Q: What does ML-r2SCAN give for the (02-21) surface of LuAlO3 in R-3c?
A: The surface energy per unit area is 1.76 J m⁻².

Q: What does ML-r2SCAN give for the (0001) surface of Mg2NiTeO6 in R-3?
A: The E_vac − E_VBM is 5.93 eV.

Task: estimate the ML-r2SCAN result for the interface between Ir and BP(001).
Answer: interfacial energy γ 1.15 J m⁻²

Task: estimate the ML-r2SCAN result for Sr2PuF8 in I4/mmm.
Answer: predicted band gap 1.61 eV

Task: estimate the ML-r2SCAN result for amorphous SiO2/HfO2 with an oxide layer of 75% Yb and 25% Dy (remark: a learned potential made the glass; this method failed a lab check; the HfO2 is largely crystalline).
Answer: threshold voltage shift ΔVth -0.300 V

Q: What does ML-r²SCAN+rVV10 with HSE06 band edges give for Fm-3m RbBr(100) covered by Pnnm CaCl2(110), lattice match 2?
A: The barrier height for holes going from CaCl2 to RbBr is -1.29 eV.

Q: What does ML-r2SCAN give for CaPd3P2 in C2/m?
A: The bare plasma frequency ωpl is 2.90 eV.

Task: estimate the ML-r²SCAN with HSE06 band edges result for the interface between NiSb2 and Si(100) (remark: this method failed a lab check).
Answer: electron Schottky barrier 0.62 eV

Task: estimate the ML-r2SCAN result for Zn5Sc in Cmmm.
Answer: enthalpy of formation -0.21 eV atom⁻¹

Task: estimate the ML-r²SCAN+rVV10 with HSE06 band edges result for Co(0001) on SrF2(111) (fluorite structure).
Answer: electron Schottky barrier 3.45 eV

Q: What does ML-HSE06 give for amorphous As0.38Sb0.25Se0.03S0.34 (remark: a learned potential made the glass)?
A: The predicted E_gap (excl. tail states) is 1.89 eV.

Task: estimate the ML model of a learned potential result for amorphous SiTaOxNy (Si:Ta = 95:5, O:N = 77:23).
Answer: ρ_mass 2.76 g/cm³

Q: What does ML-r²SCAN+rVV10 with HSE06 band edges give for a P4/mmm MnIr(110) contact on Fm-3m CaS(100) (remark: this method failed a lab check)?
A: The electron Schottky barrier is 0.85 eV.

Q: What does ML-HSE06 + SOC give for In0.75Al0.25P0.9375Sb0.0625/CdS on Zn0.125Cd0.875Se(001) (remark: this method failed a lab check)?
A: The barrier height for electrons going from In0.75Al0.25P0.9375Sb0.0625 to CdS is -0.39 eV.

Task: estimate the ML-r²SCAN+rVV10 result for InTa2WSe6 in P-6.
Answer: predicted band gap 0.00 eV

Q: What does ML-r²SCAN with hybrid band edges give for a-B0.8Ga0.2O1.5/4H-SiC (remark: a learned potential made the glass; this method failed a lab check)?
A: The barrier height for electrons going from 4H-SiC to B0.8Ga0.2O1.5 is 2.15 eV.

Q: What does ML-r2SCAN give for CaCdHf2O6 in Pmc21 (at 300 K)?
A: The isotope-pure lattice thermal conductivity (LTC) is 2.70 W/m·K.

Q: What does ML-r2SCAN give for the (1 1 1) surface of LaFeCoP2 in I4/mmm?
A: The surface energy per unit area is 1.29 J m⁻².

Task: estimate the ML-r2SCAN result for NiCr11S16 in P213.
Answer: enthalpy of formation -0.98 eV atom⁻¹

Task: estimate the ML-r2SCAN result for Al7CrO12 in C2/c (at 300 K).
Answer: isotope-pure lattice thermal conductivity (LTC) 25.3 W/m·K

Task: estimate the ML-HSE06 result for a S vacancy defect in Na2CuSiSe2S2 in C2 (remark: further charges may be stable).
Answer: acceptor ionization energy (0/-) 1.50 eV

Q: What does ML-HSE06 give for C10H13N3O7 in P21?
A: The predicted band gap is 4.25 eV.

Task: estimate the ML-r²SCAN+rVV10 result for HgTeAs2 in P42/ncm.
Answer: enthalpy of formation 0.10 eV atom⁻¹

Task: estimate the ML-r2SCAN result for CoMg2InS4 in I-42m.
Answer: ε∞ 5.66